The following values are all machine-learning estimates of the named functional's results, rather than calculations or measurements. Some random noise has been added.

When an interface holding O impurities at 8.7e14 cm⁻² between ruthenium(0001) and PdCoO₂(011̄2) (remark: not checked against measurements) is treated with ML-predicted DFT (r2SCAN), the relaxed adhesion energy (work per area to split the interface, minimized over which surface keeps the impurity) is 0.97 J m-2.
For a system consisting of lead(111) deposited over Cl at a dose of 7.4e14 cm^-2 on aluminum phosphate (101̄2) (remark: this method failed a lab check: a work of adhesion's change between two substrates), the ML-predicted r2SCAN+rVV10 relaxed work of separation (cost per unit area of detaching the film, with the impurity on the more favourable face) is 0.2 J m-2.
What does ML-predicted DFT (r2SCAN) give for the work of separation (relaxed separated slabs minus the joined interface, per unit area, with the impurity on its preferred side) of silver(111)/lanthanum oxyorthosilicate (1̄01) with Cl impurities at 7.6e14 cm⁻² between film and substrate (remark: not checked against measurements)? 0.3 J m-2.
Turning to the iridium(001)/tantalum pentoxide (110) stack with 2.7 atoms/nm² of B between the layers (remark: not checked against measurements), the ML-predicted DFT (r2SCAN) relaxed interfacial work of separation amounts to about 0.7 J m-2.
Turning to the Al₃Sc(111)/rock salt-type tantalum nitride (001) interface with Cl impurities at 7.6e14 cm⁻² (remark: not checked against measurements), the ML-predicted DFT (r2SCAN) relaxed work of adhesion amounts to about 0.6 J m-2.
[ML-predicted DFT (r2SCAN)] The relaxed separation energy per unit area for an interface holding 1.4e15 S atoms per square centimetre between silver(001) and tungsten disilicide (001) (remark: not checked against measurements) is 0.6 J m-2.
The entry for the molybdenum(110)/zirconium nitride (110) boundary decorated with 1/2 ML of B (remark: not checked against measurements) records the ML-predicted DFT (r2SCAN) work of separation after relaxation as 3.70 J m-2.
Within ML-predicted r2SCAN+rVV10, the work of separation for Hf-terminated strontium hafnate (101) covered first with an amount of F equivalent to 1 ML and then with tin(100) (remark: this method failed a lab check: a work of adhesion's change between two substrates) comes to 1.03 J m-2.
Next is iridium(111) on Sr-terminated strontium hafnate (010) with 9.0 atoms of O per square nanometre where the two meet (remark: this method failed a lab check: a work of adhesion's change between two substrates), where ML-predicted r2SCAN+rVV10 puts the relaxed separation energy per unit area at about 0.8 J m-2.
